Compound, Space group, Theory, Minimum lattice thermal conductivity [W/(m K)]
Sr2Ge2S5, "P21/c, no. 14", ML-r2SCAN, 0.61